Surrogate-model predictions

Compound; Theory; Remark; Interface separation energy [J/m2]
P-43m Cu3TaTe4(110) on Fd-3m ZnGa2O4(110); surrogate r2SCAN+rVV10; -; 1
P4mm PbTiO3(100)/P2_1/c NdS2(100) junction; surrogate r2SCAN+rVV10; -; 1.6
P6_3/mmc Ru(0001)/P6/mmm YCo5(0001) junction; surrogate r2SCAN+rVV10; -; 4.4
P6_3/mmc CuS(0001)/Cmcm SrSn(001) junction; surrogate r2SCAN+rVV10; -; 1.3
Pm-3m NiAl(110)/Cmce LaOS(201) junction; surrogate r2SCAN+rVV10; this method failed a lab check: work of separation; 1.5
P2_1/c Pt5Se4(001)/Fd-3m C(111) junction; surrogate r2SCAN+rVV10; this method failed a lab check: work of separation; 2.2
Fd-3m HfW2(111)/I4/mmm WSi2(110) junction; surrogate r2SCAN+rVV10; -; 5.1
Imm2 Cu2SnTe3(010) on Pm-3m Ni3Si(111); surrogate r2SCAN+rVV10; -; 1.7
Pm-3m MgPd(100)/R-3m B6As(10-11) junction; surrogate r2SCAN+rVV10; this method failed a lab check: work of separation; 2.9
P6_3/mcm Ti5Si3(10-11)/P2_1/c Ba2Bi2O5(10-1) junction; surrogate r2SCAN+rVV10; this method failed a lab check: work of separation; 2.1
Fd-3m LaRh2(110)/R-3m PtCoO2(0001) junction; surrogate r2SCAN+rVV10; -; 4.8
I4/mmm TiAl3(112)/Pm-3n V3Sn(110) junction; surrogate r2SCAN+rVV10; -; 4
Im-3m Mo(110)/P4_2/mnm IrO2(110) junction; surrogate r2SCAN+rVV10; -; 4.4
Ima2 Ba2In2O5(100)/I-4m2 KGa3(112) junction; surrogate r2SCAN+rVV10; -; 2.5
Fd-3m NdMg2(100)/Pm-3m Ba3SnO(100) junction; surrogate r2SCAN+rVV10; -; 1.3
Im-3m Li(110)/I4/mcm Hf2Ge(112) junction; surrogate r2SCAN+rVV10; -; 1.9
P6/mmm MgB2(10-11)/P-3m1 Ag2F(01-11) junction; surrogate r2SCAN+rVV10; -; 2.2
Pm-3m Mg3NF3(100)/I4/mmm Ca4Bi2O(001) junction; surrogate r2SCAN+rVV10; -; 0.6
Fm-3m Cs2PtCl6(110)/P4/nmm LaOF(101) junction; surrogate r2SCAN+rVV10; -; 0.3
C2/m TaSb2(20-1)/P4_132 Ta3Al2C(100) junction; surrogate r2SCAN+rVV10; -; 2.2
Im-3m Cs(100)/F-43m InP(110) junction; surrogate r2SCAN+rVV10; this method failed a lab check: work of separation; 0.9
Fd-3m LuIr2(100)/P4/mmm SrNb4O6(001) junction; surrogate r2SCAN+rVV10; -; 2
I4/mmm ZrAl3(001)/Pnnm FeP2(010) junction; surrogate r2SCAN+rVV10; this method failed a lab check: work of separation; 2.4
Fm-3m ScSb(100)/Fm-3m TiN(100) junction; surrogate r2SCAN+rVV10; -; 1.2